Surrogate-model predictions

With estimated HSE, we obtain for the (Ta(Hf)–Ti(Hf)) defect complex in hafnium(IV) oxide [Pca2_1] a binding energy (positive if they attract) (Ta_Hf(+1) + Ti_Hf(+1) → Ta_Hf–Ti_Hf(+2)) of 0.03 eV.